1. InGaAs2 covered by amorphous Ge0.9Mg0.1O1.9: ML-r²SCAN with hybrid band edges (remark: a learned potential made the glass; this method failed a lab check) electron barrier 1.58 eV
2. SiGe covered by amorphous Ta0.9Sm0.1O2.4: ML-r²SCAN with hybrid band edges, after melting in r²SCAN (remark: this method failed a lab check; 4f levels left out) electron barrier 1.06 eV